Machine-learning estimates, not calculations

1. Ir3Si(001)/Si(110) interface: ML-predicted r2SCAN+rVV10 (remark: this method failed a lab check: work of separation) work per unit area to separate the interface into two free surfaces 5.05 J/m2
2. Tm2O2S(0001)/cubic ZnS(111)B interface: ML-predicted r2SCAN+rVV10 work per unit area to separate the interface into two free surfaces 0.61 J/m2
3. TiO2(112) [I4_1/amd]/Rh2O3(100) interface: ML-predicted r2SCAN+rVV10 work per unit area to separate the interface into two free surfaces 2.03 J/m2
4. P63/mmc Pt2Si3(0001) on R-3m SrCN2(11-20): ML-predicted r2SCAN+rVV10 (remark: this method failed a lab check: work of separation) work per unit area to separate the interface into two free surfaces 1.17 J/m2
5. I4/mmm In(101) on P4/nmm BaHCl(101): ML-predicted r2SCAN+rVV10 (remark: this method failed a lab check: work of separation) work per unit area to separate the interface into two free surfaces 0.45 J/m2
6. hexagonal NbN(10-11)/PbTi3O7(001) interface: ML-predicted r2SCAN+rVV10 (remark: this method failed a lab check: work of separation) work per unit area to separate the interface into two free surfaces 2.84 J/m2
7. Cu2ZnGeTe4(001)/SnSe(010) [Cmcm] interface: ML-predicted r2SCAN+rVV10 work per unit area to separate the interface into two free surfaces 0.59 J/m2
8. Ti(10-10)/LaTe(100) interface: ML-predicted r2SCAN+rVV10 work per unit area to separate the interface into two free surfaces 2.07 J/m2
9. Ti2N(111)/CoPt(001) interface: ML-predicted r2SCAN+rVV10 work per unit area to separate the interface into two free surfaces 4.82 J/m2
10. Fm-3m Cu(111) on P6222 TaGe2(0001): ML-predicted r2SCAN+rVV10 work per unit area to separate the interface into two free surfaces 3.23 J/m2
11. Sr2Ru3O10(10-1)/SrRuO3(010) interface: ML-predicted r2SCAN+rVV10 work per unit area to separate the interface into two free surfaces 1.85 J/m2
12. HfH2(112)/Na(110) interface: ML-predicted r2SCAN+rVV10 work per unit area to separate the interface into two free surfaces 0.99 J/m2
13. Ag2SiS3(10-1)/SrY2O4(100) interface: ML-predicted r2SCAN+rVV10 work per unit area to separate the interface into two free surfaces 0.78 J/m2
14. Mg3Sb2(0001)/K2Se(111) interface: ML-predicted r2SCAN+rVV10 work per unit area to separate the interface into two free surfaces 0.58 J/m2
15. PrHg(100)/Cr3C2(100) interface: ML-predicted r2SCAN+rVV10 work per unit area to separate the interface into two free surfaces 3.54 J/m2
16. P213 PdGa(110) on Pnma PbBi2S4(001): ML-predicted r2SCAN+rVV10 (remark: this method failed a lab check: work of separation) work per unit area to separate the interface into two free surfaces 1.34 J/m2
17. HfTe2(0001)/Mo3Ga(110) interface: ML-predicted r2SCAN+rVV10 work per unit area to separate the interface into two free surfaces 1.86 J/m2
18. Ti3SiC2(0001)/Er2O2Se(0001) interface: ML-predicted r2SCAN+rVV10 (remark: this method failed a lab check: work of separation) work per unit area to separate the interface into two free surfaces 2.52 J/m2
19. TaO2(110)/Ti2AlN(10-10) interface: ML-predicted r2SCAN+rVV10 work per unit area to separate the interface into two free surfaces 1.63 J/m2
20. Ti4O5(001)/YNiSb(110) interface: ML-predicted r2SCAN+rVV10 (remark: this method failed a lab check: work of separation) work per unit area to separate the interface into two free surfaces 1.95 J/m2
21. Fm-3m NbN(100) on I4/mmm Bi2O2Se(103): ML-predicted r2SCAN+rVV10 (remark: this method failed a lab check: work of separation) work per unit area to separate the interface into two free surfaces 1.52 J/m2
22. ScPd3(110)/TaN(11-20) [P-6m2] interface: ML-predicted r2SCAN+rVV10 work per unit area to separate the interface into two free surfaces 3.65 J/m2
23. CaP(10-10)/BaB2Se6(001) interface: ML-predicted r2SCAN+rVV10 work per unit area to separate the interface into two free surfaces 0.75 J/m2
24. PdHg(110)/orthorhombic CsPbBr3(010) interface: ML-predicted r2SCAN+rVV10 (remark: this method failed a lab check: work of separation) work per unit area to separate the interface into two free surfaces 0.62 J/m2
25. Ba(110)/Li2CO3(001): ML-predicted r2SCAN+rVV10 (remark: this method failed a lab check: a work of adhesion's change between two substrates) reversible work per unit area to separate the interface into two free surfaces 0.57 J/m2
26. β-W(110)/FeCo(110) interface: ML-predicted r2SCAN+rVV10 work per unit area to separate the interface into two free surfaces 4.87 J/m2
27. ScPd3(110)/Ta2B(001) interface: ML-predicted r2SCAN+rVV10 work per unit area to separate the interface into two free surfaces 4.43 J/m2
28. Pt3Si(110)/TaON(100) interface: ML-predicted r2SCAN+rVV10 (remark: this method failed a lab check: work of separation) work per unit area to separate the interface into two free surfaces 1.5 J/m2
29. FeNi(100)/LiCl(100) interface: ML-predicted r2SCAN+rVV10 (remark: this method failed a lab check: work of separation) work per unit area to separate the interface into two free surfaces 0.56 J/m2
30. La(111)/baddeleyite-structured HfO2(111): ML-predicted r2SCAN+rVV10 (remark: this method failed a lab check: a work of adhesion's change between two substrates) reversible work per unit area to separate the interface into two free surfaces 1.67 J/m2
31. α-W(111)/TmIn3(111) interface: ML-predicted r2SCAN+rVV10 work per unit area to separate the interface into two free surfaces 3.01 J/m2
32. P213 PdGa(100) on P63/mmc V2AlC(0001): ML-predicted r2SCAN+rVV10 work per unit area to separate the interface into two free surfaces 3.81 J/m2